Machine-learning estimates, not calculations

| Compound | Space group | System | Method | Remark | Transition level above valence band (0/-1) [eV] |
|---|---|---|---|---|---|
| hexagonal La2O3 | P-3m1 | Sc–Na complex (Sc_La–Na_i) | surrogate HSE06 hybrid DFT | shallow levels aren't counted | 5.17 |